According to ML-r2SCAN+rVV10, Ag(111) deposited on B-terminated W2B(001) (remark: this method failed a lab check) has a work of separation of 2.38 J/m². According to ML-r2SCAN+rVV10, Re(0001) deposited on TiC(001) (remark: this method failed a lab check) has a work of separation of 3.80 J/m². According to ML-r2SCAN+rVV10, Sr(001) deposited on CaWO4(112) (remark: this method failed a lab check) has a work of separation of 1.04 J/m². At the ML-r2SCAN+rVV10 level, Zr(0001) deposited on HfGeO4(112) (remark: this method failed a lab check) shows a work of separation of 3.40 J/m². According to ML-r2SCAN+rVV10, Au(111) deposited on YVO4(110) (remark: this method failed a lab check) has a work of separation of 0.49 J/m². According to ML-r2SCAN+rVV10, Pt(001) on Si2N2O(010) (sinoite structure) (remark: this method failed a lab check) has a work of separation of 2.33 J/m². According to ML-r2SCAN+rVV10, Cu3Au(111) deposited on WSi-terminated W5Si3(110) (remark: this method failed a lab check) has a work of separation of 3.58 J/m². According to ML-r2SCAN+rVV10, Au(111) on ThO2(110) (fluorite structure) (remark: this method failed a lab check) has a work of separation of 0.81 J/m².